# Surrogate-model predictions

[ML-r²SCAN+rVV10 with HSE06 band edges] P4_2/nmc ZrO2 (100)/Pn-3m Cu2O (110): valence-band edge of the film above that of the substrate = -2.7 eV
[ML-r²SCANh] Th(SeO3)2 in Pna2_1: static dielectric constant κ = 11
[ML-r2SCAN meta-GGA] Pd5AgP(112) in P4/mmm: surface energy γ = 1.3 J/m²
[ML-r2SCAN meta-GGA] NaSrMgGeN3 in C2/c, (100) surface: ionisation energy = 2.6 eV
[ML-r²SCAN+U] Y5AlAs3O13 in Cmmm: ΔEf = -3.0 eV atom⁻¹
[ML-r2SCAN meta-GGA] largely disordered NiZr on amorphous SiO2 (remark: a learned potential made the glass; this method failed a lab check): effective metal work function = 3.6 eV
[ML-HSE06 hybrid DFT] Hf3ZrO8 in I-42m, U on Hf's site (remark: further charges may be stable): (0/-1) CTL above the VBM = 3.9 eV
[ML-r2SCAN meta-GGA] Cu15Al4Sn in P4/mmm: K0 = 146 GPa
[ML-r²SCAN+rVV10] PbIn6Cl8 in R-3: electron band mass = 0.9 m₀
[ML-r²SCAN+rVV10] COSCl2 in P2_1/c: shear modulus G = 5 GPa
[ML-HSE06 hybrid DFT] amorphous Si82Al14Ta4 oxide (remark: a learned potential made the glass): predicted band gap Eg including band-tail states = 5.7 eV
[ML-r²SCAN with HSE06 band edges] Cd3MgS4 in P-43m, S on Cd's site (remark: further charges may be stable): (+1/0) CTL above the VBM = 0.9 eV
[ML-r²SCAN+rVV10] amorphous Si0.37H0.3C0.27O0.06 (mass density 1.943 g cm⁻³) (remark: a learned potential made the glass): energy of formation = -0.2 eV atom⁻¹
[ML-r²SCAN with HSE06's shift] amorphous In34Te66 (remark: a learned potential made the glass; this method failed a lab check): predicted Tauc optical gap = 0.9 eV
[ML-r2SCAN meta-GGA] W5Si3 contact to β-Ga2O3 (100): interfacial energy σ = 1.4 J/m²
[ML-r²SCAN with hybrid band edges] GaN covered by a-Ga0.7La0.3O1.09N0.27 (remark: a learned potential made the glass; this method failed a lab check): conduction-band edge of the insulator above that of the semiconductor = 0.8 eV
[ML-r²SCAN+rVV10] Fm-3m YP (100) on P6_3/mmc Zr3Al3C5 (0001) (remark: this method failed a lab check): work of separation = 1.7 J/m²
[ML-r²SCAN with hybrid band edges] GaN covered by a-MgSrTe2 (remark: a learned potential made the glass; this method failed a lab check): conduction-band edge of the insulator above that of the semiconductor = 1.3 eV
[ML-r²SCAN with HSE06's shift] amorphous In0.47Sn0.21Zn0.2Si0.12O1.57 (remark: a learned potential made the glass; this method failed a lab check): predicted Tauc optical gap = 2.4 eV
[ML-r²SCAN+rVV10] Pm-3n Nb3Sn (110) on Pnma Bi2S3 (100) (remark: this method failed a lab check): work of separation = 3.4 J/m²
[ML-r2SCAN meta-GGA] In2IrO6 in P4_2/mnm: K0 = 190 GPa
[ML-r2SCAN meta-GGA] CoNi6Bi4 in P-6m2: bulk resistivity at room temperature = 44 uOhm cm
[an ML model of a dielectric-dependent hybrid with spin–orbit coupling] BiGaO3/Ca0.5Sr0.5ZrO3 heterostructure, (001) orientation, at the in-plane lattice constant of K0.5Ag0.5NbO3 (remark: this method failed a lab check): conduction-band edge of the second layer above that of the first layer = 1.5 eV
[ML-r²SCAN with HSE06's shift] amorphous Se0.69As0.24Ag0.07 (remark: a learned potential made the glass; this method failed a lab check): predicted Tauc optical gap = 1.2 eV